Surrogate-model predictions

I4/mcm Mo5Ge3(110) on I4/mmm SrO2(001) was studied in estimated r2SCAN+rVV10 (remark: this method failed a lab check: work of separation), where its ideal work of separation (W_sep) equals 3 J m⁻².

the Fe(100) (Im-3m)/ZrSiS(001) (P4/nmm) interface was studied in estimated r2SCAN+rVV10, where its ideal work of separation (W_sep) equals 1.8 J m⁻².

the GaSb(110) (F-43m)/TiO2(101) (I4_1/amd) interface was studied in estimated r2SCAN+rVV10, where its ideal work of separation (W_sep) equals 0.3 J m⁻².

Within estimated r2SCAN+rVV10, the Ru(0001) (P6_3/mmc)/SiGe(110) (F-43m) interface (remark: this method failed a lab check: work of separation) is found to have an ideal work of separation (W_sep) of 4 J m⁻².

Within estimated r2SCAN+rVV10, Ti(0001) on ZrO2(101) (tetragonal zirconia type) (remark: this method failed a lab check: a work of adhesion's change between two substrates) is found to have a separation work of 2.9 J m⁻².

Within estimated r2SCAN+rVV10, Hf(0001) on LaScO3(100) (orthorhombic perovskite structure) (remark: this method failed a lab check: a work of adhesion's change between two substrates) is found to have a separation work of 2.2 J m⁻².

P63/m Ti3Se4(10-10) on Pm-3m ThTe(111) was studied in estimated r2SCAN+rVV10, where its ideal work of separation (W_sep) equals 2 J m⁻².

Within estimated r2SCAN+rVV10, Pm-3m YbIn(110) on Pm-3m ZrRh3(110) is found to have an ideal work of separation (W_sep) of 3.7 J m⁻².

Within estimated r2SCAN+rVV10, the Nb3Sn(110) (Pm-3n)/Ta6S(100) (C2/c) interface is found to have an ideal work of separation (W_sep) of 4.5 J m⁻².

Within estimated r2SCAN+rVV10, F-43m VFeSb(110) on Pm-3m KMgF3(100) is found to have an ideal work of separation (W_sep) of 0.5 J m⁻².

Within estimated r2SCAN+rVV10, the Hf5Si3(10-10) (P6_3/mcm)/Sc2C(01-11) (P-3m1) interface is found to have an ideal work of separation (W_sep) of 3.1 J m⁻².

Within estimated r2SCAN+rVV10, I4/mcm Mo5Si3(110) on Pnma Co2Si(100) is found to have an ideal work of separation (W_sep) of 5 J m⁻².

Within estimated r2SCAN+rVV10, the Ta(110) (Im-3m)/WC(11-20) (P-6m2) interface is found to have an ideal work of separation (W_sep) of 5.3 J m⁻².

Within estimated r2SCAN+rVV10, the SrHg(100) (Pm-3m)/HfB2(0001) (P6/mmm) interface is found to have an ideal work of separation (W_sep) of 2.9 J m⁻².

Pbcn W2C(101) on I41/amd ThSiO4(100) was studied in estimated r2SCAN+rVV10 (remark: this method failed a lab check: work of separation), where its ideal work of separation (W_sep) equals 1.7 J m⁻².

the NbSi2(10-10) (P6_222)/CaZnF4(101) (I4_1/a) interface was studied in estimated r2SCAN+rVV10 (remark: this method failed a lab check: work of separation), where its ideal work of separation (W_sep) equals 1.7 J m⁻².

the ScSe(100) (Fm-3m)/VP(10-10) (P6_3/mmc) interface was studied in estimated r2SCAN+rVV10, where its ideal work of separation (W_sep) equals 1.4 J m⁻².

Within estimated r2SCAN+rVV10, the VNi3(101) (I4/mmm)/Sr2PdO3(001) (Immm) interface (remark: this method failed a lab check: work of separation) is found to have an ideal work of separation (W_sep) of 2.8 J m⁻².

Within estimated r2SCAN+rVV10, the AlInAs2(001) (P-4m2) [zincblende (100)]/AlAs(100) (F-43m) interface is found to have an ideal work of separation (W_sep) of 1.4 J m⁻².

Pd(001) on Ti-ended Ti2GaC(0001) (211 MAX structure) was studied in estimated r2SCAN+rVV10 (remark: this method has passed no lab check, and failed one on pairs that react), where its separation work equals 5.7 J m⁻².

the NbRh3(111) (Pm-3m)/InPS4(100) (I-4) interface was studied in estimated r2SCAN+rVV10 (remark: this method failed a lab check: work of separation), where its ideal work of separation (W_sep) equals 2 J m⁻².

the ZrTe3(001) (P2_1/m)/ScNiSb(100) (F-43m) interface was studied in estimated r2SCAN+rVV10 (remark: this method failed a lab check: work of separation), where its ideal work of separation (W_sep) equals 1.3 J m⁻².

the HfO2(101) (P4_2/nmc)/Li2Se(111) (Fm-3m) interface was studied in estimated r2SCAN+rVV10, where its ideal work of separation (W_sep) equals 0.7 J m⁻².

the NiAs(10-10) (P6_3/mmc)/K(110) (Im-3m) interface was studied in estimated r2SCAN+rVV10, where its ideal work of separation (W_sep) equals 1.3 J m⁻².

the AlGaN2(010) (Pmc2_1) [wurtzite (10-10)]/MgSiN2(100) (Pna2_1) interface was studied in estimated r2SCAN+rVV10, where its ideal work of separation (W_sep) equals 4.1 J m⁻².

the CuAu(110) (P4/mmm)/RbErS2(0001) (R-3m) interface was studied in estimated r2SCAN+rVV10 (remark: this method failed a lab check: work of separation), where its ideal work of separation (W_sep) equals 0.4 J m⁻².

the RbLuO2(0001) (R-3m)/SrMg2As2(0001) (P-3m1) interface was studied in estimated r2SCAN+rVV10, where its ideal work of separation (W_sep) equals 0.3 J m⁻².

Within estimated r2SCAN+rVV10, P-3m1 ZrS2(0001) on Pbcm PbO(100) is found to have an ideal work of separation (W_sep) of 0.3 J m⁻².

the MnPd(101) (P4/mmm)/LiF(100) (Fm-3m) interface was studied in estimated r2SCAN+rVV10 (remark: this method failed a lab check: work of separation), where its ideal work of separation (W_sep) equals 0.5 J m⁻².

Within estimated r2SCAN+rVV10, the Ti2N(110) (P4_2/mnm)/Rb2TeCl6(111) (Fm-3m) interface (remark: this method failed a lab check: work of separation) is found to have an ideal work of separation (W_sep) of 2.2 J m⁻².

Within estimated r2SCAN+rVV10, the RuO2(100) (P4_2/mnm)/CuBr(110) (F-43m) interface (remark: this method failed a lab check: work of separation) is found to have an ideal work of separation (W_sep) of 0.7 J m⁻².

Within estimated r2SCAN+rVV10, the NiSi2(111) (Fm-3m)/Co(111) (Fm-3m) interface is found to have an ideal work of separation (W_sep) of 3.5 J m⁻².